Calculated results with some random noise added

compound & space group & case & theory & remark & result \\
\hline
HfO2 & Pca21 & C on O's site next to Y on Hf's site & approximate HSE06 & - & binding energy of the complex (EF at the CBM, > 0 is attractive) -0.78 eV \\
β-gallium oxide & C2/m & silver hopping between interstitial positions, q=+1 & approximate r²SCAN & - & Em along [0 1 0] 0.3 eV \\
bixbyite yttrium oxide & Ia-3 & germanium hopping between interstitial positions, q=0 & approximate HSE06 & - & migration barrier for 3D percolation 0.89 eV \\
gallium nitride & - & O_N-Sn_Ga & approximate HSE06 & - & (2+/0) charge transition level above the VBM 2.84 eV \\
4H-silicon carbide & P6_3mc & Cl_C-V_C & approximate HSE06 & Cl_C–v_C(-1) has rearranged away from the named sites & binding energy of the complex (Cl_C× + V_C′ ⇌ (Cl_C–V_C)′, > 0 is attractive) 2.88 eV \\
zinc-blende SiGe & F-43m & P_Ge-P_Si, ordered arrangement of the alloy atoms & approximate HSE06 & P_Ge–P_Si can rearrange into a lower defect; P_Si(+1) can rearrange into a lower defect & binding energy of the complex (neutral pair from neutral constituents, > 0 is attractive) 0.45 eV \\
alpha-alumina & R-3c & Hf_Al-V_Al & approximate HSE06 & v_Al can rearrange into a lower defect & binding energy of the complex (Hf_Al• + V_Al′ ⇌ (Hf_Al–V_Al)×, > 0 is attractive) 1.71 eV \\
α-quartz silica & P3_221 & V_O-V_Si & approximate HSE06 & v_O–v_Si(-4) may not be converged; v_Si(-4) may not be converged & binding energy of the complex (V_O× + V_Si′′′′ ⇌ (V_O–V_Si)′′′′, > 0 is attractive) 0.94 eV \\
germanium & - & O_i-O_i & approximate HSE06 & - & binding energy of the complex (O_i× + O_i× ⇌ (O_i–O_i)×, > 0 is attractive) 0.16 eV \\
aluminum nitride & - & V_Al-mediated Be_Al diffusion, q=-4 & approximate r²SCAN & The guest and the vacancy have formal charges of one sign, so they may repel, and be kept together only by the definition & barrier to migration along the (0 0 1) plane 2.64 eV \\
cadmium telluride & - & oxygen hopping between interstitial positions, q=-2 & approximate r²SCAN & The lowest form's or the saddle's largest moves, in the smaller cell and then in HSE06, add up to over 0.8 Å, so HSE06's value is less sure & migration barrier for 3D percolation 2.02 eV \\
baddeleyite (zirconia) & - & Y_Zr-H_i & approximate HSE06 & - & (0/2-) charge transition level above the VBM 4.44 eV \\